Estimated by a model fitted to DFT

Calculations on Zr(0001) (P63/mmc) on top of ZnSnP2(101) (I-42d) with estimated r2SCAN+rVV10 (remark: this method failed a lab check: work of separation) yield a work of separation of 3 J/m².

With estimated r2SCAN+rVV10, we obtain for KYS2(0001) (R-3m) on top of Ag3PSe4(010) (Pmn21) a work of separation of 0.4 J/m².

With estimated r2SCAN+rVV10, we obtain for the ZnTiO3(0001)–Cu(001) interface (remark: this method failed a lab check: a work of adhesion's change between two substrates) a work of separation of 1.3 J/m².

Calculations on Nb4O5(100) (P42/nmc) on top of BaZnF4(010) (Cmc21) with estimated r2SCAN+rVV10 (remark: this method failed a lab check: work of separation) yield a work of separation of 1 J/m².

With estimated r2SCAN+rVV10, we obtain for Pd3S(001) (Cmcm) on top of As2Se3(010) (P21/c) (remark: this method failed a lab check: work of separation) a work of separation of 1.3 J/m².

With estimated r2SCAN+rVV10, we obtain for PtIn2(111) (Fm-3m) on top of LaH2(110) (Fm-3m) a work of separation of 1.5 J/m².

Calculations on Zr5Si3(10-10) (P63/mcm) on top of BaMgF4(010) (Cmc21) with estimated r2SCAN+rVV10 (remark: this method failed a lab check: work of separation) yield a work of separation of 1 J/m².

With estimated r2SCAN+rVV10, we obtain for I-42d ZnSnP2(110) on Pnma SrHfO3(001) a work of separation of 1.3 J/m².